Machine-learning estimates, not calculations

Compound, Space group, Case, Theory, Remark, Result
β-Si3N4, -, Sr occupying one Si site and one Cd atom in place of a host Si atom on neighbouring sites, ML-predicted HSE06, shallow levels aren't counted, energy of the -2/-3 transition above the valence band top 2.61 eV
rutile SnO2, -, Sb_Sn-Co_i pair, ML-HSE06, shallow levels aren't counted, ε(+4/+3) − E_V 0.2 eV
sapphire (Al2O3), -, Fe on Al's site next to N on O's site, ML-estimated HSE06, shallow levels aren't counted, ε(+3/+2) − E_V 0.92 eV
wurtzite AlN, -, W at an Al site beside Sn in place of one Al atom, ML-estimated HSE06, shallow levels aren't counted, ε(+1/0) referenced to the valence band edge 3.9 eV
HfZrO4, Pc, "As on O's site next to Y on Zr's site, an ordered alloy", estimated HSE06, shallow levels aren't counted, thermodynamic charge transition level (0/-2) from the valence band 2.76 eV
monoclinic ZrO2, -, "C at an O site next to an extra, interstitial Na atom", surrogate HSE06, shallow levels aren't counted, thermodynamic charge transition level (+4/-1) from the valence band 2.73 eV
CuAu-type InGaAs2, -, "vanadium in an interstitial position paired with Be at the Ga position, an ordered alloy", estimated DFT-HSE06, shallow levels aren't counted, (+2/+1) CTL above the VBM 0.33 eV
monoclinic HfO2, -, Be_Hf-Br_O pair, estimated HSE06, shallow levels aren't counted, +3/+1 thermodynamic level (from VBM) 0.9 eV
α-SnO, P4/nmm, single W atom replacing Sn paired with substitutional Y on the Sn site at nearest-neighbour distance, ML-HSE06, shallow levels aren't counted, transition level above valence band (+3/+2) 0.24 eV
zinc-blende AlAs, F-43m, nearest-neighbour configuration of W occupying one Al site and Li substituting for Al, ML-predicted HSE06, shallow levels aren't counted, "0/-1 level, VBM-referenced 1.11 eV"
β-Ga2O3, -, B_Ga-F_i complex, surrogate HSE06, shallow levels aren't counted, energy of the 0/-1 transition above the valence band top 1.77 eV
bixbyite In2O3, Ia-3, Zn on In's site next to interstitial Li, estimated HSE06, shallow levels aren't counted, (+1/0) level measured from the valence band maximum 0.42 eV
α-quartz SiO2, P3221, first-neighbour pair formed by Ge substituting for Si and Be at a site normally held by Si, ML-estimated HSE06, shallow levels aren't counted, location of ε(-1/-2) above the valence band edge 3.04 eV
tetragonal SrTiO3, -, N replacing an O atom beside B in place of one Sr atom, ML-predicted HSE06, shallow levels aren't counted, transition level above valence band (+8/+6) 0.51 eV
4H-SiC, -, F substituting for C beside a F_C substitution, ML-estimated HSE06, shallow levels aren't counted, transition level for +4/+2 relative to the VBM 0.7 eV
zinc-blende ZnSe, F-43m, single Zn interstitial and a single Sc atom replacing Zn on neighbouring sites, surrogate HSE06, shallow levels aren't counted, thermodynamic +3/+1 level above the valence band 1.51 eV